Surrogate-model predictions

Pm-3m PaIr3(100) on C2/c NdB3O6(10-1) | ML-predicted r2SCAN+rVV10 (remark: this method failed a lab check: work of separation) | W_sep 1.48 J/m²
Nb(110) on a Hf(0001) substrate | ML-predicted r2SCAN+rVV10 | W_sep 4.18 J/m²
TiH2(101) on a LiZn(100) substrate | ML-predicted r2SCAN+rVV10 | W_sep 1.38 J/m²
Nb5Si3(110) on a P2O5(100) substrate | ML-predicted r2SCAN+rVV10 (remark: this method failed a lab check: work of separation) | W_sep 1 J/m²
Mn2Au(001) on a HoTe(100) substrate | ML-predicted r2SCAN+rVV10 | W_sep 1.76 J/m²
Fd-3m MgAl2O4(100) on Cmc21 Cs2Se3(010) | ML-predicted r2SCAN+rVV10 | W_sep 0.65 J/m²
TiN(100) on a Cu2CdSnTe4(101) substrate | ML-predicted r2SCAN+rVV10 (remark: this method failed a lab check: work of separation) | W_sep 1.03 J/m²
Fm-3m HfB12(100) on Fd-3m MgSc2S4(100) | ML-predicted r2SCAN+rVV10 (remark: this method failed a lab check: work of separation) | W_sep 1.38 J/m²
P-3m1 Ti2O(0001) on P-6m2 ZrTe(11-20) | ML-predicted r2SCAN+rVV10 | W_sep 2.84 J/m²
Ag2F(01-11) on a SiTe2(0001) substrate | ML-predicted r2SCAN+rVV10 | W_sep 0.9 J/m²
I41/amd Mo2N(100) on P4/mmm NbRu(111) | ML-predicted r2SCAN+rVV10 | W_sep 4.33 J/m²
CoGe2(201) on a Co2FeAl(110) substrate | ML-predicted r2SCAN+rVV10 | W_sep 3.69 J/m²
PtSb(10-11) on a LiRhO2(10-14) substrate | ML-predicted r2SCAN+rVV10 (remark: this method failed a lab check: work of separation) | W_sep 1.54 J/m²
Er(0001) on a CaF2(111) substrate | ML-predicted r2SCAN+rVV10 (remark: this method failed a lab check: work of separation) | W_sep 0.74 J/m²
Ra(110) on a MoSi2(101) substrate | ML-predicted r2SCAN+rVV10 | W_sep 1.82 J/m²
Pnma ZrPtGe(101) on P63/mmc SrIn2P2(0001) | ML-predicted r2SCAN+rVV10 (remark: this method failed a lab check: work of separation) | W_sep 2.07 J/m²
Bi2O2Te(101) on a MgTi2O5(001) substrate | ML-predicted r2SCAN+rVV10 | W_sep 0.57 J/m²
Sr(001) on NiGe(111) (MnP structure) | ML-predicted r2SCAN+rVV10 (remark: this method has passed no lab check, and failed one on pairs that react) | W_sep 1.8 J/m²
SrGa4(103) on an InGaN2(010) [wurtzite (10-10)] substrate | ML-predicted r2SCAN+rVV10 (remark: this method failed a lab check: work of separation) | W_sep 1.7 J/m²
Ti3Al(10-10) on a Nb3Si2(111) substrate | ML-predicted r2SCAN+rVV10 | W_sep 4.43 J/m²
Tl(0001) on zircon-structured YVO4(100) | ML-predicted r2SCAN+rVV10 (remark: this method failed a lab check: a work of adhesion's change between two substrates) | W_sep 0.47 J/m²
P63/mmc Ti2AlC(0001) on Fm-3m Co2MnAl(100) | ML-predicted r2SCAN+rVV10 | W_sep 4.64 J/m²
KCl(100) on an InSb(100) substrate | ML-predicted r2SCAN+rVV10 | W_sep 0.3 J/m²
P63mc InN(11-20) on Pm-3m PbTiO3(110) | ML-predicted r2SCAN+rVV10 | W_sep 1.4 J/m²
ScSi(111) on a Pd7Se2(10-1) substrate | ML-predicted r2SCAN+rVV10 | W_sep 3.27 J/m²
Im-3m W(100) on F-43m LiZnN(100) | ML-predicted r2SCAN+rVV10 (remark: this method failed a lab check: work of separation) | W_sep 3.03 J/m²
PtGeSe(010) on a Cu2CdSiTe4(001) substrate | ML-predicted r2SCAN+rVV10 | W_sep 0.77 J/m²
MgI2(0001) on a cubic CdS(110) substrate | ML-predicted r2SCAN+rVV10 | W_sep 0.19 J/m²
TiSi2(021) [Cmcm] on a Ru(0001) substrate | ML-predicted r2SCAN+rVV10 | W_sep 4.45 J/m²
Cs2HgO2(001) on a KHgF3(100) substrate | ML-predicted r2SCAN+rVV10 | W_sep 1.25 J/m²
P-6m2 ZrTe(10-11) on F-43m CdSe(110) | ML-predicted r2SCAN+rVV10 (remark: this method failed a lab check: work of separation) | W_sep 1.54 J/m²
HfSiS(001) on a TiC(100) substrate | ML-predicted r2SCAN+rVV10 | W_sep 0.43 J/m²